However they are worded, all statements below give machine-learned estimates of the named method's results, not calculations or measurements. Some random noise has been added.

Our ML-predicted HSE06 estimate of the defect-defect binding energy for one Zn atom adsorbed on the sheet with an adsorbed Hf atom as its nearest neighbour in monolayer WSe2 (remark: all defects neutral) is 0.2 eV.
According to ML-predicted r2SCAN, the work of separation (relaxed, with the impurity staying on whichever surface gives the lower energy) for the Au(111)/KCl(001) (rock salt structure) boundary decorated with Cl at 0.62 monolayer coverage (remark: not checked against measurements) equals 0.2 J/m².
Going by ML-predicted HSE06, the pair binding energy for Ni at an interstitial site directly beside a single Sc interstitial in Si (remark: all defects neutral) should be 1.0 eV.
The ML-predicted HSE06 pair stabilization energy (energy saved by combining two neutral defects into a neutral complex) for silicon with a single Co interstitial sitting right next to one Zr atom in an interstitial position is 1.6 eV.
Question: For one Hf atom in place of a host Ti atom as a nearest neighbour of a single Al atom replacing Ti in tetragonal SrTiO3 (remark: all defects neutral), what is the defect-pair binding energy in ML-predicted HSE06? Answer: about 0.4 eV.
Question: For the 1NN complex of an interstitial F atom with substitutional Mn on the Ge site in SiGe, what is the pairing energy (isolated neutral defects minus neutral pair, positive if bound) in ML-predicted HSE06? Answer: 1.2 eV.
For Sn on a host lattice site sitting between the Os film and the Si(001) surface (remark: an idealized interface), we find the ML-predicted r2SCAN solute segregation energy (energy with the dopant at its preferred interface site less that with it in the semiconductor) to be -0.9 eV.
Going by ML-predicted HSE06, the binding energy (cost of moving the two defects far apart, all species neutral) for WS2 (P63/mmc) with an extra Fe atom between lattice sites sitting right next to the F interstitial should be 2.12 eV.
With exchange and correlation described by ML-predicted r2SCAN+rVV10, the impurity-modified work of separation for an interface holding an amount of Cr equivalent to 1/2 ML between Al(111) and MgB-ended MgB2(10-14) (aluminium diboride structure) (remark: this method has passed no lab check, and failed one on pairs that react) is 3.3 J/m².
The ML-predicted r2SCAN result for the relaxed work of adhesion of an overlayer of Ir(001) on IrO2(101) (rutile structure) with N at a dose of 4.1e14 cm^-2 at the buried interface (remark: not checked against measurements) is 2.4 J/m².
